# Machine-learning estimates for known or invented materials (not simulated directly)

ML-r²SCAN predicts that HoB2Mo3C5 in P4mm, #99 has a real part of the relative permittivity at 633 nm of 9.
ML-r²SCAN+rVV10 shifted to the HSE06 gap gives FrSbO3 in R-3 a refractive index at a wavelength of 589 nm of 1.8.
ML-r²SCAN predicts that GaMg3Sr4 in P4/mmm, #123 has a real part of the relative permittivity at 633 nm of -6.
ML-r²SCAN+rVV10 gives Y3Cr2Se in Imm2 an imaginary part of the interband dielectric function at 1 eV of 21.